Calculated results with some random noise added

approximate HSE06 predicts that substitutional Al on the Zr sublattice next to a H atom at an interstitial site in baddeleyite (ZrO2) has a binding energy of the +1 complex of 0.35 eV. approximate HSE06 gives the 1NN complex of a vacancy on the P sublattice with an empty Ga lattice site in zinc-blende GaP (remark: v_Ga can rearrange into a lower defect; v_P can rearrange into a lower defect) a stabilization energy of the pair in v_Ga(0) + v_P(+2) → v_Ga–v_P(+2) of 2.21 eV. approximate HSE06 gives Ga occupying one Si site as a nearest neighbour of B at a site normally held by Si in zinc-blende SiGe (an ordered alloy) (remark: B_Si–Ga_Si(-2) can rearrange into a lower defect; B_Si(-1) can rearrange into a lower defect) a complex binding energy, B_Si(-1) + Ga_Si(-1) → B_Si–Ga_Si(-2) of 0.05 eV. approximate HSE06 predicts that a nearest-neighbor pair of a Si_B substitution and an As atom occupying a B site in c-BAs has a fixed-charge binding energy (q = +1) of -0.05 eV. approximate HSE06 gives a F_N substitution paired with substitutional Sc on the Ga sublattice in wurtzite GaN a Fermi-level-dependent binding energy at the conduction band's bottom of 0.51 eV. approximate HSE06 predicts that the Be_C substitutional defect immediately neighbouring Be on the C sublattice in diamond has a binding energy (positive if they attract) (Fermi level at mid-gap) of 1.17 eV. approximate HSE06 gives Se on the Si sublattice next to an extra Si atom between lattice sites in diamond cubic Si [Fd-3m] (remark: Se_Si–Si_i(0) has rearranged away from the named sites) a binding energy with pair and constituents neutral of 3.7 eV. approximate HSE06 predicts that B on the Ga sublattice as a nearest neighbour of In at a site normally held by Ga in ZB GaAs has a charge-conserving binding energy for B_Ga(0) + In_Ga(0) → B_Ga–In_Ga(0) of 0.1 eV. approximate HSE06 gives the 1NN complex of a single Y atom replacing Hf with H at an interstitial site in hafnon, HfSiO4 a complex binding energy for total charge -2 of 0.19 eV. approximate HSE06 predicts that a vacant O site beside an O vacancy in θ-Al2O3 has a complex binding energy for total charge 0 of 0.36 eV. approximate HSE06 gives the 1NN complex of the O monovacancy with a single Sn atom replacing Zn in wurtzite ZnO a binding energy in the neutral charge state of 1.41 eV. approximate HSE06 predicts that S on the O sublattice in the first coordination shell of one Ga atom in place of a host Si atom in alpha-quartz SiO2 [P3221] has a binding energy associated with Ga_Si(+1) + S_O(+1) → Ga_Si–S_O(+2) of 3.95 eV. approximate HSE06 predicts that the Ca_Hf-Si_Hf pair in monoclinic HfO2 [P21/c] (remark: the host may rearrange around Ca_Hf–Si_Hf(0); the host may rearrange around Ca_Hf(0)) has an association energy for Ca_Hf(0) + Si_Hf(0) → Ca_Hf–Si_Hf(0) of 1.13 eV. approximate HSE06 predicts that the Si vacancy adjacent to O occupying one C site in 4H-SiC (remark: v_Si can rearrange into a lower defect) has a binding energy (positive if they attract) (O_C(0) + v_Si(-1) → O_C–v_Si(-1)) of 5.29 eV. approximate HSE06 gives Mg on the B sublattice adjacent to Mg substituting for B in bulk hexagonal BN (remark: Mg_B–Mg_B can rearrange into a lower defect) a binding energy of the pair in charge state -2 of 0.69 eV. approximate HSE06 predicts that a nearest-neighbor pair of a vacancy on the zinc site and a vacancy on the oxygen site in InGaZnO4 [P2/m] (an ordered alloy) has a pair binding energy (v_O(+2) + v_Zn(-2) → v_O–v_Zn(0)) of 1.96 eV. approximate HSE06 gives the B_Al-Ca_Al complex in wurtzite AlN [P63mc] an energy lowering upon pairing, B_Al(0) + Ca_Al(0) → B_Al–Ca_Al(0) of 0.61 eV. approximate HSE06 gives O on N's site next to interstitial H in sinoite (Si2N2O) (remark: the host may rearrange around O_N–H_i(-2); some electrons of O_N(-3) may be the host's own) a binding energy (positive if they attract) (Fermi level at the conduction band's bottom) of -0.74 eV. approximate HSE06 gives Li on Ga's site next to S on O's site in β-Ga2O3 [C2/m] a binding energy at E_F = the conduction band's bottom of 0.49 eV. approximate HSE06 gives the V_P defect directly beside a single O atom replacing P in zinc-blende InP (remark: the host may rearrange around O_P–v_P(+2)) a charge-conserving binding energy for O_P(+1) + v_P(+1) → O_P–v_P(+2) of 0.31 eV. approximate HSE06 gives Si on Y's site next to a vacancy of Y in bixbyite Y2O3 (remark: the host may rearrange around Si_Y–v_Y(+1)) a binding energy for Si_Y(+1) + v_Y(0) → Si_Y–v_Y(+1) of 1.21 eV. approximate HSE06 gives substitutional Hf on the La site next to Hf on the La sublattice in hexagonal La2O3 [P-3m1] a binding energy of the complex formed via Hf_La(-1) + Hf_La(+1) → Hf_La–Hf_La(0) of 0.78 eV. approximate HSE06 predicts that C at an O site paired with W substituting for Hf in Hf0.5Zr0.5O2 in hafnia's polar orthorhombic form, with Hf and Zr in alternate (001) planes has a binding energy of the pair in charge state -2 of 0.9 eV. approximate HSE06 predicts that a vacancy on the F sublattice and a vacant F site on neighbouring sites in cubic CaF2 has a binding energy for E_F pinned at mid-gap of -0.86 eV.